Machine-learning estimates, not calculations

formula, symmetry, case, theory, result
α-beryllium oxide, -, Mg_Be-C_O, ML-HSE06, "binding energy ((C_O-Mg_Be)^{2+} formed from C_O^{2+} + Mg_Be^{0}, energy cost of separating the pair) 1.02 eV"
alpha-quartz GeO2, P3121, N on O's site next to interstitial Co, ML-HSE06, "binding energy ((N_O-Co_i)^{+} formed from N_O^{0} + Co_i^{+}, energy cost of separating the pair) 1.34 eV"
C-type scandium oxide, -, Cr_i-F_O, estimated HSE06, "binding energy ((F_O-Cr_i)^{-} formed from F_O^{0} + Cr_i^{-}, energy cost of separating the pair) 1.08 eV"
indium phosphide (InP), -, S_P-Ga_P, estimated HSE06, "binding energy (Fermi level in the middle of the gap, energy cost of separating the pair) 0.26 eV"